Estimates for ideal, clean interfaces

Ca$_{3}$GeO(110) on a WSe$_{2}$(0001) substrate
functional: surrogate r2SCAN+rVV10
work of separation: 0.7 J/m²

ZrN(100) on a cubic GaN(110) substrate
functional: surrogate r2SCAN+rVV10
remark: this method failed a lab check: work of separation
work of separation: 1.6 J/m²

Cs$_{2}$HgO$_{2}$(001) on a KI(100) substrate
functional: surrogate r2SCAN+rVV10
work of separation: 0.2 J/m²

Mo$_{2}$N(001) on a BaPd(010) substrate
functional: surrogate r2SCAN+rVV10
work of separation: 1.2 J/m²

baddeleyite-type HfO$_{2}$(111) with a Tl(0001) overlayer
functional: surrogate r2SCAN+rVV10
remark: this method failed a lab check: a work of adhesion's change between two substrates
work of separation: 0.5 J/m²

cubic LaAlO$_{3}$(110) on a Bi$_{2}$Se$_{3}$(0001) substrate
functional: surrogate r2SCAN+rVV10
work of separation: 0.3 J/m²

KInTe$_{2}$(110) on a CaSe(100) substrate
functional: surrogate r2SCAN+rVV10
work of separation: 0.3 J/m²

Ni$_{3}$C(10-14) on a BaSe(100) substrate
functional: surrogate r2SCAN+rVV10
remark: this method failed a lab check: work of separation
work of separation: 1.5 J/m²

Fddd Sc2S3(001) on Fm-3m RbI(110)
functional: surrogate r2SCAN+rVV10
work of separation: 0.6 J/m²

I4/mcm CsN3(110) on Pnma ThSe2(101)
functional: surrogate r2SCAN+rVV10
work of separation: 0.2 J/m²

P42/mnm V8N(100) on Fddd Ag2SeO4(011)
functional: surrogate r2SCAN+rVV10
remark: this method failed a lab check: work of separation
work of separation: 4.6 J/m²

NiAl(110) on Na2O(110) (antifluorite structure)
functional: surrogate r2SCAN+rVV10
remark: this method failed a lab check: a work of adhesion's change between two substrates
work of separation: 1.4 J/m²